# Values estimated by a neural network for materials that may not exist

When monolayer WSSe (S side down) on Sn(100) is calculated with ML-r2SCAN+rVV10 with HSE06 band edges (remark: this method failed a lab check), the n-type barrier height is 0.49 eV.